These calculated values have been blurred a little, so none is exact

polar orthorhombic HfO2, tantalum substituting for hafnium paired with a hydrogen atom at an interstitial site by approximate HSE06 => -1/-2 transition level relative to the CBM (downward) 1.46 eV
bulk 2H-WSe2, H_i defect immediately neighbouring a single Re atom replacing W by approximate HSE06 => depth of the +1/0 level below the CBM 0.95 eV